formula & method & remark & work per unit area to separate the interface into two free surfaces [J m⁻²] \\
\hline
Cu₃PSe₄(110)/GdVO₄(110) & ML-r2SCAN+rVV10 & this method failed a lab check & 0.40 \\
ErMg(100)/SiO₂(001) (P4₁2₁2) & ML-r2SCAN+rVV10 & this method failed a lab check & 3.17 \\
CaPdF₆(01-12)/Co₂FeGa(111) & ML-r2SCAN+rVV10 & this method failed a lab check & 3.55 \\
Pb₂ZrTiO₆(100) [perovskite (110)]/RbF(100) & ML-r2SCAN+rVV10 & this method failed a lab check & 0.73 \\
PrSF(001)/SnO₂(100) & ML-r2SCAN+rVV10 & this method failed a lab check & 0.77 \\
hexagonal BN(0001)/KHgF₃(110) & ML-r2SCAN+rVV10 & this method failed a lab check & 0.33 \\
Cu₃Ge(100)/LaRu₂(110) & ML-r2SCAN+rVV10 & this method failed a lab check & 3.09 \\
cubic ZnS(110)/SrTiO₃(110), fit 4 & ML-r2SCAN+rVV10 & this method failed a lab check & 1.02 \\
LiZn(100)/Bi₂O₂Te(103) & ML-r2SCAN+rVV10 & this method failed a lab check & 1.49 \\
Rb₂S₃(100)/Ba₃P₄(110) & ML-r2SCAN+rVV10 & this method failed a lab check & 0.65 \\
RuO₂(100)/AlN(11-20) & ML-r2SCAN+rVV10 & this method failed a lab check & 2.37 \\
TiO(20-1)/PdP₂O₆(210) & ML-r2SCAN+rVV10 & this method failed a lab check & 2.82 \\
I41md NbP(101) on F-43m NbFeSb(110) & ML-r2SCAN+rVV10 & this method failed a lab check & 3.34 \\
SnO₂(100)/Cu₃Sn(001) & ML-r2SCAN+rVV10 & this method failed a lab check & 1.12 \\
rhombohedral InSe(0001)/BaNb₂O₆(010) & ML-r2SCAN+rVV10 & this method failed a lab check & 0.29 \\
Imma BaAg2(121) on Fm-3m Cu(110), fit 2 & ML-r2SCAN+rVV10 & this method failed a lab check & 1.96 \\
P4/mmm TiAl(101) on P-3m1 MgO2H2(0001) & ML-r2SCAN+rVV10 & this method failed a lab check & 0.36 \\
Pd₃B(010)/CaGeN₂(110) & ML-r2SCAN+rVV10 & this method failed a lab check & 2.12 \\
I4/mmm ZrH2(112) on P-31m Ta2N(0001), fit 2 & ML-r2SCAN+rVV10 & this method failed a lab check & 3.59 \\
I41/amd LuPO4(110) on P21 Te2O5(100), fit 2 & ML-r2SCAN+rVV10 & this method failed a lab check & 0.92 \\
PbS(100)/NiAl(110) & ML-r2SCAN+rVV10 & this method failed a lab check & 1.07 \\
Fd-3m Ge(100) on P-3m1 SrZn2As2(0001) & ML-r2SCAN+rVV10 & this method failed a lab check & 1.12 \\
Pd(100)/Bi₂Ir₂O₇(100) & ML-r2SCAN+rVV10 & this method failed a lab check & 2.02 \\
TiC(100)/trigonal Si₃N₄(10-10) & ML-r2SCAN+rVV10 & this method failed a lab check & 1.86 \\
SrSn(010)/RhF₃(01-12) & ML-r2SCAN+rVV10 & this method failed a lab check & 2.62 \\
ZrIr₃(100)/MgAu(100) & ML-r2SCAN+rVV10 & this method failed a lab check & 3.80 \\
NaN₃(01-12)/InF₃(01-12) & ML-r2SCAN+rVV10 & this method failed a lab check & 0.72 \\
Fm-3m Au(100) on Fm-3m HgF2(110) & ML-r2SCAN+rVV10 & this method failed a lab check & 1.12 \\
SrMg₂As₂(0001)/InP(100) & ML-r2SCAN+rVV10 & this method failed a lab check & 1.15 \\
BeO(10-10)/NaAlF₄(010) & ML-r2SCAN+rVV10 & this method failed a lab check & 0.51 \\
P63/mmc MgMoN2(10-10) on I4/mmm Mn3Ga(001) & ML-r2SCAN+rVV10 & this method failed a lab check & 2.44 \\
Fm-3m ZrB12(100) on Fm-3m KI(110), fit 3 & ML-r2SCAN+rVV10 & this method failed a lab check & 0.48 \\